Surrogate-model predictions for real and hypothetical materials

NiAl(110)–arsenene monolayer interface by ML-r²SCAN+rVV10 → unrelaxed work of separation 1.11 J/m²
Ti2SnO6 (P2/c), at 300 K by ML-r2SCAN → isotopically pure lattice thermal conductivity 6.9 W/(m K)
71ZnO-19SiO2-10WO3 glass (mol%) by ML-r²SCAN+rVV10 (remark: a learned potential made the glass) → density 5.16 g/cm³
Rb2CeBr6 (P-3m1) by ML-HSE06 → estimated band gap 2.51 eV